Estimated by a model fitted to DFT

SiGe, ordered as zinc blende (the real alloy is random), nearest-neighbour pair of Mn at an interstitial site and interstitial O by estimated HSE06 -> binding energy when E_F lies at the valence band's top 0.48 eV
monoclinic HfO2 (space group P21/c), interstitial H next to interstitial Li by ML-predicted HSE06 -> binding energy when E_F lies at mid-gap -0.09 eV
zinc-blende InP, S on P's site next to Ta on In's site by estimated HSE06 -> neutral binding energy 0.32 eV
orthorhombic Si2N2O, Cd_Si substitution next to tungsten substituting for silicon by ML-estimated HSE06 -> binding energy (positive if they attract) (Cd_Si(-2) + W_Si(-1) → Cd_Si–W_Si(-3)) -0.93 eV
tetragonal SrTiO3, Zn on the Ti sublattice immediately neighbouring Al at a site normally held by Ti by ML-estimated HSE06 (remark: shallow levels aren't counted) -> 0/-1 charge-state transition energy above the VBM 0.6 eV
cubic Sc2O3 (space group Ia-3), La on Sc's site next to a vacancy of O by estimated HSE06 -> reaction energy gain for La_Sc(-2) + v_O(-1) → La_Sc–v_O(-3) 0.56 eV
zinc-blende GaAs, nearest-neighbour pair of Si on the Ga sublattice and the N_i defect by ML-estimated HSE06 -> binding energy (positive if they attract) (Si_Ga(+1) + N_i(0) → Si_Ga–N_i(+1)) 0.39 eV
CuAu-type InGaAs2, 1NN complex of one Ag atom in place of a host Ga atom with an extra C atom between lattice sites, an ordered alloy by ML-predicted HSE06 -> reaction energy gain for Ag_Ga(-1) + C_i(+1) → Ag_Ga–C_i(0) 1.42 eV
beta-Si3N4 (space group P63/m), one In atom in place of a host Si atom adjacent to the Si_N substitutional defect by surrogate HSE06 -> fixed-charge binding energy (q = +4) 5.34 eV
BN (space group F-43m), Ca migration by the vacancy mechanism, zinc-blende, on B's site, paired with a vacancy of B, charge -4 by ML-estimated r2SCAN -> migration barrier 3.49 eV
TiN (space group Fm-3m), Sb_N + V_N complex, rock-salt by surrogate r2SCAN -> rate-limiting migration barrier 3.77 eV
α-Al2O3, K substituting for Al next to a Re_Al substitution by ML-HSE06 -> binding energy of the pair in charge state -1 1.22 eV
4H-SiC, complex of a Mg_Si substitution and S on the C site by ML-HSE06 -> binding energy of the pair in charge state +1 1.86 eV
β-Ga2O3, one Na atom in place of a host Ga atom with the Ga vacancy as its nearest neighbour by estimated HSE06 (remark: shallow levels aren't counted) -> thermodynamic charge transition level (+2/+1) from the valence band 0.44 eV
germanium, single F interstitial with substitutional B on the Ge site as its nearest neighbour by ML-estimated HSE06 -> energy released by the reaction B_Ge(-1) + F_i(-1) → B_Ge–F_i(-2) -0.2 eV
zinc-blende AlAs (space group F-43m), 1NN complex of the As monovacancy with one Na atom in place of a host Al atom by ML-predicted HSE06 (remark: shallow levels aren't counted) -> thermodynamic charge transition level (+1/-1) from the valence band 0.9 eV
rutile GeO2, Ni interstitial and W substituting for Ge side by side by ML-HSE06 -> equilibrium binding energy at mid-gap -0.75 eV
zinc-blende GaP (space group F-43m), In on Ga's site next to Sn on Ga's site by ML-HSE06 -> neutral complex dissociation energy 0 eV
In2O3, +4 state of Fe_i, bixbyite by ML-r2SCAN -> migration energy 1.18 eV
diamond cubic Si, substitutional Sb on the Si site immediately neighbouring a single Fe interstitial by ML-HSE06 -> energy lowering upon pairing, Sb_Si(+1) + Fe_i(+1) → Sb_Si–Fe_i(+2) -0.4 eV
α-SnO, nearest-neighbor pair of Y at a Sn site and a Si atom occupying a Sn site by estimated HSE06 -> pair binding energy for a Fermi level at mid-gap 0.18 eV
wurtzite BeO, nearest-neighbor pair of phosphorus replacing a beryllium atom and a Na_Be substitution by ML-HSE06 (remark: shallow levels aren't counted) -> transition level above valence band (0/-2) 7.11 eV
bulk 2H-WS2, zinc at a tungsten site beside lanthanum on the tungsten site by ML-estimated HSE06 (remark: shallow levels aren't counted) -> transition level above valence band (-2/-3) 1.5 eV
HfZrO4 (space group Pc), Hf occupying one O site adjacent to S at a site normally held by O, an ordered alloy by estimated HSE06 (remark: shallow levels aren't counted) -> location of ε(-3/-4) above the valence band edge 5.54 eV
α-quartz SiO2, Ba on Si's site next to a vacancy of Si by estimated HSE06 -> fixed-charge binding energy (q = -2) 4.05 eV
hexagonal La2O3, H_i defect and Zr on the La sublattice on neighbouring sites by ML-predicted HSE06 (remark: shallow levels aren't counted) -> position of the 0/-1 level above the VBM 4.97 eV
2H-MoS2, first-neighbour pair formed by a single P atom replacing Mo and an interstitial N atom by ML-predicted HSE06 -> neutral complex dissociation energy 1.78 eV
Cu2O (space group Pn-3m), nearest-neighbour configuration of the Na-on-Cu substitution and C substituting for Cu by ML-estimated HSE06 (remark: shallow levels aren't counted) -> +1/0 level relative to the VBM 1.17 eV
zinc-blende ZnTe, Ag at a site normally held by Zn in the first coordination shell of the V_Zn defect by ML-HSE06 (remark: shallow levels aren't counted) -> 0/-1 level, VBM-referenced 0.36 eV
zircon-type HfSiO4, substitutional Ga on the O site and a vacancy left by a missing O atom on neighbouring sites by estimated HSE06 -> energy lowering upon pairing, Ga_O(-3) + v_O(0) → Ga_O–v_O(-3) 1.54 eV
ZrN (space group Fm-3m), Sn(N) diffusing via V(N), rock-salt by ML-predicted r2SCAN -> diffusion barrier 4.38 eV
zinc-blende ZnSe, C_Se-V_Se pair in charge state 0 by ML-predicted r2SCAN -> activation energy for migration 2 eV